* Mo₅Si₃B (P6₃/mcm): ML-r²SCAN reflectance (450 nm) 47.5 %
* TbTmCo₂Ni₄As₄ (P1): ML-r²SCAN least unscreened plasma energy over polarisations 1.75 eV
* Ca₂GaGeN (P2₁/m): ML-r²SCAN vibrational free energy (600 K) -124 meV/atom
* a-B₆₃Si₃₇ (2.137 g/cc): ML-r2SCAN+rVV10 (remark: a learned potential made the glass; the potential biases the coordination) mean coordination 5.0
* V₂Mn₃Al (C2/m): ML-r²SCAN bulk over shear modulus 1.121
* Cs₄MnGaH₈ (C2/c): ML-r2SCAN and HSE06 highest polar longitudinal frequency 1540 cm-1
* Fm-3m Ag(111) on Fm-3m CdO(100), fit 2: ML-r2SCAN+rVV10 with HSE06 band edges (remark: this method failed a lab check) hole barrier 1.68 eV
* MgSc₂F₈ (P2₁/c): ML-r²SCAN strongest infrared line 460 cm-1
* Ti₂Ni₆C (Fm3̄m): ML-r²SCAN interband ε2 (1 eV) 31.3
* Ta₃Ni₄Ge₄ (Immm): ML-r²SCAN unscreened plasma energy of free electrons 2.82 eV
* ordered Ba₀.₆Sr₀.₄Cu₃O₄ (P6₃/m), calculated at 300 K: ML-r2SCAN+U median free path (heat carriers) 24.1 nm
* Nb2Rh3Pd3 (Pmmm): ML-r²SCAN elastic constant (C66) 141.1 GPa